Approximate values: calculated results with some random noise added.

With the approximate r²SCAN functional, the double acceptor level (-/2-) above E$_{v}$ for B on Si's site next to Si on Hf's site in HfSiO4 (I41/amd) works out to 4.8 eV.
If approximate HSE06 is used for diffusion of Be-site Ni via Be vacancies in wurtzite BeO (P6$_{3}$mc, -2 charge state, unpaired electrons: 2), the resulting peak energy of the highest guest-atom jump is 0.35 eV.
For migration of the Hf interstitial in zinc-blende ZnTe (F$\bar{4}$3m, +2 charge state), we find the approximate r²SCAN migration barrier for 3D percolation to be about 0.81 eV.
Q: What is the approximate r²SCAN substitutional impurity energy on the gallium site in the bulk region of In$_{0.25}$Ga$_{0.75}$N, referenced to the principal interface site for a substitutional Mn impurity (Ga or In site) at the In$_{0.25}$Ga$_{0.75}$N/GaN(0001) interface (2.85×10¹⁴ cm⁻²) (remark: a nearly equal site gives another shift)? A: -0.06 eV.
